Machine-learning estimates, not calculations

MgO (Fm-3m), B migration by the interstitial mechanism, rock-salt, charge +1
functional: estimated r2SCAN
migration barrier: 1.84 eV

θ-alumina (C2/m, monoclinic), diffusion of interstitial Nb, q=+5
functional: ML-predicted HSE06
migration barrier: 2.13 eV

ZnTe (F-43m), Ge migration by the interstitial mechanism, zinc-blende, charge -2
functional: ML-HSE06
migration barrier: 0.81 eV

hexagonal lanthanum oxide (P-3m1, trigonal), diffusion of interstitial As, q=+5
functional: estimated r2SCAN
migration barrier: 1.99 eV

zinc-blende boron arsenide (F-43m, cubic), B-vacancy-assisted migration of B-site Nb, q=+1
functional: surrogate r2SCAN
migration barrier: 4.12 eV

cadmium telluride, diffusion of interstitial vanadium, q=+2
functional: surrogate HSE06
migration barrier: 1.02 eV

4H-silicon carbide (P63mc, hexagonal), diffusion of interstitial In, q=+1
functional: surrogate HSE06
migration barrier: 2.29 eV

monoclinic zirconia (P21/c, monoclinic), diffusion of interstitial Ni, q=+1
functional: ML-r2SCAN
migration barrier: 2.4 eV

tetragonal tin monoxide (P4/nmm, tetragonal), diffusion of interstitial Ti, q=+2
functional: ML-r2SCAN
migration barrier: 1.04 eV

YOF (R-3m), Pd migration by the interstitial mechanism, rhombohedral, charge +2
functional: ML-r2SCAN
migration barrier: 2.01 eV

ordered crystalline IGZO (P2/m, monoclinic), diffusion of interstitial W, q=+2
functional: surrogate r2SCAN
migration barrier: 1.18 eV

Ga2O3 (C2/m), C migration by the interstitial mechanism, β-phase, charge +2
functional: estimated r2SCAN
migration barrier: 1.32 eV

bixbyite yttrium oxide (Ia-3, cubic), diffusion of interstitial S, q=-2
functional: ML-estimated r2SCAN
migration barrier: 1.73 eV

fluorite-type cobalt disilicide (Fm-3m, cubic), Si-vacancy-assisted migration of Si-site Zr
functional: ML-r2SCAN
migration barrier: 2.11 eV

bixbyite indium oxide (Ia-3, cubic), O-vacancy-assisted migration of O-site I, q=+3
functional: ML-HSE06
migration barrier: 2.22 eV

gallium nitride, Ga-vacancy-assisted migration of Ga-site Li, q=-5
functional: ML-estimated HSE06
migration barrier: 1.93 eV